Machine-learning estimates, not calculations

Compound; Symmetry; System; Theory; Result
diamond-cubic Ge; Fd-3m; P_Ge-Li_i pair; estimated HSE06; defect-pair binding energy for P_Ge(+1) + Li_i(+1) + 2 e⁻ → P_Ge–Li_i(0) 0.02 eV
cubic Y2O3; Ia-3; C at an interstitial site paired with N substituting for O at nearest-neighbour distance; ML-predicted HSE06; binding energy (positive if they attract) (between neutral defects) 2.09 eV
4H-SiC; -; Mg at a Si site paired with substitutional Se on the Si sublattice; estimated HSE06; binding energy associated with Mg_Si(-2) + Se_Si(+2) → Mg_Si–Se_Si(0) 2 eV
wurtzite AlN; P63mc; Li_Al substitution next to an aluminum vacancy; ML-predicted HSE06; binding energy (positive if they attract) (Li_Al(-2) + v_Al(0) → Li_Al–v_Al(-2)) 0.23 eV
zinc-blende InP; F-43m; Cl_i defect directly beside As at a site normally held by P; ML-predicted HSE06; binding energy of the +1 complex 0.18 eV
β-Ga2O3; -; Ca_Ga-Be_i complex; ML-estimated HSE06; Fermi-level-dependent binding energy at the conduction band's bottom 0.92 eV
wurtzite GaN; P63mc; Ni on Ga's site next to interstitial K; ML-estimated HSE06; charge-neutral pair binding energy 2.97 eV
beta-Si3N4; P63/m; O occupying one N site and the Al-on-Si substitution side by side; ML-HSE06; binding energy at E_F = mid-gap 1.3 eV
zircon-type HfSiO4; -; one Y atom in place of a host Si atom as a nearest neighbour of a single Mn atom replacing Hf; ML-estimated HSE06; pair binding energy at total charge 0 1.1 eV
monoclinic ZrO2; -; complex of the Zr vacancy and an extra, interstitial N atom; ML-predicted HSE06; neutral binding energy 4.62 eV
Hf0.5Zr0.5O2 in hafnia's polar orthorhombic form, with Hf and Zr in alternate (001) planes; -; nearest-neighbor pair of a Hf_i interstitial and In in place of one Zr atom; surrogate HSE06; pair binding energy at total charge 0 0.56 eV
zinc-blende ZnS; -; C_Zn-F_S complex; ML-predicted HSE06; binding energy at E_F = the valence band's top 0 eV
sapphire (Al2O3); -; complex of the Ni_i defect and B on the Al sublattice at nearest-neighbour separation; ML-HSE06; binding energy of the +4 complex 0.32 eV
rhombohedral LaAlO3; R-3c; substitutional Be on the La site paired with the B_La substitutional defect at nearest-neighbour distance; ML-predicted HSE06; pair binding energy (B_La(-2) + Be_La(-1) → B_La–Be_La(-3)) 0.48 eV
diamond cubic Si; Fd-3m; interstitial H next to interstitial Li; surrogate HSE06; binding energy associated with H_i(-1) + Li_i(+1) → H_i–Li_i(0) 1.09 eV
cubic In2O3; -; 1NN complex of Ge on the In sublattice with Cu at a site normally held by In; ML-estimated HSE06; energy released by the reaction Cu_In(-2) + Ge_In(+1) → Cu_In–Ge_In(-1) 0.82 eV
zinc-blende ZnTe; -; nearest-neighbour configuration of the Ag_Zn substitutional defect and P on the Te sublattice; surrogate HSE06; binding energy of the complex formed via Ag_Zn(0) + P_Te(-1) → Ag_Zn–P_Te(-1) 0.18 eV
hexagonal La2O3; -; niobium at a lanthanum site beside substitutional sodium on the lanthanum sublattice; estimated HSE06; binding energy of the neutral pair 6.1 eV
2H-MoS2; P63/mmc; Cr atom at an interstitial site beside N substituting for S; estimated HSE06; charge-conserving binding energy for N_S(-1) + Cr_i(+2) → N_S–Cr_i(+1) 1.49 eV
zinc-blende AlAs; -; N_As-Ti_Al complex; ML-predicted HSE06; energy released by the reaction N_As(0) + Ti_Al(+1) → N_As–Ti_Al(+1) 0.12 eV
wurtzite ZnO; P63mc; one S atom in place of a host O atom paired with Ge at a site normally held by Zn at nearest-neighbour distance; ML-predicted HSE06; binding energy (positive if they attract) (Ge_Zn(+1) + S_O(0) → Ge_Zn–S_O(+1)) 0.02 eV
MgO; Fm-3m; Be-on-Mg substitution paired with N at a site normally held by O at nearest-neighbour distance; ML-HSE06; binding energy (positive if they attract) (Be_Mg(0) + N_O(-1) → Be_Mg–N_O(-1)) 0.62 eV
ferroelectric orthorhombic HfO2; -; first-neighbour pair formed by one P atom in place of a host Hf atom and the N interstitial; ML-estimated HSE06; defect-pair binding energy for P_Hf(+1) + N_i(-1) → P_Hf–N_i(0) 1.43 eV
α-quartz SiO2; -; I in place of one O atom next to Y in place of one Si atom; ML-HSE06; binding energy (positive if they attract) (I_O(0) + Y_Si(-1) → I_O–Y_Si(-1)) 1.12 eV
alpha-SnO; P4/nmm; Zr_Sn-Mn_i complex; ML-HSE06; binding energy associated with Zr_Sn(0) + Mn_i(+2) → Zr_Sn–Mn_i(+2) 0.24 eV
C; Fd-3m; Ag substituting for C next to Ga replacing a C atom; ML-estimated HSE06; binding energy (attraction positive) for Ag_C(+1) + Ga_C(-1) → Ag_C–Ga_C(0) 4.3 eV
zinc-blende SiGe; -; Bi_Si-C_Si pair, an ordered alloy; ML-predicted HSE06; binding energy at E_F = the valence band's top 0.2 eV
zinc-blende GaAs; -; Si-on-Ga substitution adjacent to Te on the As sublattice; ML-estimated HSE06; binding energy (positive if they attract) (between neutral defects) -0.25 eV
zircon, ZrSiO4; -; Ga_Zr-Mg_Si pair; surrogate HSE06; binding energy (positive if they attract) (Ga_Zr(-1) + Mg_Si(-1) → Ga_Zr–Mg_Si(-2)) 0.45 eV
anatase TiO2; -; Ga_Ti substitutional defect as a nearest neighbour of one Be atom in an interstitial position; ML-estimated HSE06; binding energy (positive if they attract) (Ga_Ti(-1) + Be_i(+2) → Ga_Ti–Be_i(+1)) 0.42 eV
cubic CdTe; -; Cl on the Te sublattice and Ti on the Cd sublattice on neighbouring sites; ML-predicted HSE06; complex binding energy with E_F at mid-gap 0.25 eV
orthorhombic Si2N2O; -; nearest-neighbor pair of interstitial hydrogen and a Sn_Si substitution; ML-HSE06; stabilization energy of the pair in Sn_Si(-2) + H_i(-1) → Sn_Si–H_i(-3) -0.81 eV